crystal & space group & system & functional & remark & result \\
\hline
Bi$_2$SnO$_4$ & P-1 & - & ML-r2SCAN & - & ε$_{elec}$ from r2SCAN 6.7 \\
amorphous MgZnO2 on monolayer WS2 & - & - & ML-r2SCAN with hybrid band edges & a learned potential made the glass; this method failed a lab check & electron tunneling barrier 1.3 eV \\
Cs2ReBr5Cl & P2/m & (001) surface & ML-BEEF-vdW, on RPBE's structures & - & H adsorption energy (BEEF-vdW) 0.8 eV \\
La$_2$Pt$_3$Ge & R-3m & - & ML-r2SCAN & - & formation energy from the elements -1.1 eV per atom \\
pyrite-type copper disulfide (100) contact to tetragonal barium molybdate (001) & - & - & ML-r2SCAN+rVV10 with HSE06 band edges & this method failed a lab check & Schottky barrier Φ$_n$ 2.7 eV \\
(210) ZrNb$_3$B$_4$ surface & Pmm2 & - & ML-r2SCAN & - & r2SCAN-calculated adsorption energy E$_{ads}$ for OH -1.9 eV \\
La$_{10}$Ti$_9$Ga$_2$PbO$_{37}$ & P2/c & - & ML-r2SCAN & - & predicted band-gap energy 2.6 eV \\
W-terminated tungsten carbide (0001)/antimony (0001) interface & - & - & ML-r2SCAN+rVV10 & this method failed a lab check & ideal work of separation (W$_{sep}$) 1.7 J m-2 \\
hexagonal carbon (0001) on top of trigonal titanium ditelluride (0001) & - & - & ML-r2SCAN+rVV10 & this method failed a lab check & separation work 0.3 J m-2 \\
Ti$_2$V$_{25}$Co$_3$Si$_2$Pt$_6$ & Cmmm & - & ML-r2SCAN & - & shear modulus 109 GPa \\
a-In$_{10}$Te$_{61}$Ti$_{29}$ & - & - & ML-r2SCAN & a learned potential made the glass & zero-frequency dielectric constant 25 \\
cadmium (10-10)–ML molybdenum diselenide interface & - & - & ML-r2SCAN+rVV10 with HSE06 band edges & this method failed a lab check & Schottky barrier Φ$_n$ 0.5 eV \\
(001) VRhIrZn surface & P4mm & - & ML-RPBE & - & energy of oxygen adsorption with the revised Perdew–Burke–Ernzerhof (RPBE) functional 0.3 eV \\
(0001) La$_2$Al$_5$Ni$_6$Te$_3$ surface & R-3m & - & an ML model of the study of adsorption in HSE06+D4 (starting from r2SCAN's structures) & - & ΔE$_{ads}$(CO) at the HSE06-D4 level -0.3 eV \\
hexagonal cobalt (10-11) contact to hexagonal aluminum nitride (0001)A & - & - & ML-r2SCAN+rVV10 with HSE06 band edges & this method failed a lab check & Schottky barrier Φ$_n$ 3.1 eV \\
Al$_5$Ta$_4$O$_{12}$ & C2/m & neutral oxygen vacancy ($\mathrm{V_{O}}$), at the O-rich extreme & ML-r2SCAN & - & E$_{form}$ 6.0 eV \\
Sr8Ga4Fe4O23 & P-421m & neutral O vacancy, O-rich & ML-r2SCAN & - & E$_{form}$ 0.2 eV \\
Sb(0001) on Ti-ended Ti2GaC(0001) (211 MAX structure) & - & - & ML-r2SCAN+rVV10 & this method failed a lab check & ideal work of separation (W$_{sep}$) 2.2 J m-2 \\
Ag5Ti2 & C2/c & (11-3) surface & ML-r2SCAN & - & surface energy per unit area 1.3 J m-2 \\
Ti$_3$C$_2$Cl$_2$–ML molybdenum diselenide interface & - & - & ML-r2SCAN+rVV10 with HSE06 band edges & this method failed a lab check & Schottky barrier Φ$_n$ 0.8 eV \\
a-Ga$_{0.61}$Ge$_{0.33}$La$_{0.06}$O$_{1.665}$ & - & - & an ML model of a learned potential & - & density 4.2 g/cm³ \\
Ga$_7$O$_3$(PO$_4$)$_5$ & C2 & - & ML-r2SCAN & - & static k value 6.0 \\
BaSr$_3$Nb$_4$As$_4$O$_{24}$ & P312 & - & ML-r2SCAN & - & bulk elastic modulus 85 GPa \\
a-Y$_{0.65}$Zr$_{0.21}$Si$_{0.14}$O$_{1.675}$ & - & - & ML-r2SCAN with HSE06's shift & a learned potential made the glass; this method failed a lab check & predicted Tauc bandgap E$_g$ 5.4 eV \\
Ag$_4$ClI$_3$ & Pmmn & - & ML-r2SCAN & - & m$_e$* 0.26 m0 \\
Ca$_8$As$_2$S$_5$ & Pbcn & - & ML-r2SCAN & - & r2SCAN-BTE orientationally averaged lattice thermal conductivity at 300 K in the isotopically pure limit 2.2 W/(m·K) \\
TbNdNiO$_4$ & Immm & - & ML-r2SCAN+U & - & m$_e$* 0.8 m0 \\
amorphous Si35S65 & - & - & ML-r2SCAN+D3 & a learned potential made the glass & predicted E$_g$ (without band tails) 3.1 eV \\
a-Sn$_{0.63}$Ga$_{0.21}$W$_{0.16}$O$_{2.055}$ & - & - & ML-r2SCAN+rVV10 & a learned potential made the glass & density 6.4 g/cm³ \\
zirconium dodecaboride–InAlAs$_2$ (110) interface & - & - & ML-r2SCAN & - & γ$_{int}$ 1.6 J m-2 \\
NdSb3S6 & Cmcm & (011) surface & ML-r2SCAN+rVV10 & - & surface energy per unit area 0.3 J m-2 \\
a-HfO$_2$ covered by ZrTa & - & - & ML-r2SCAN & a learned potential made the glass & W$_{sep}$ (unrelaxed) 3.5 J m-2 \\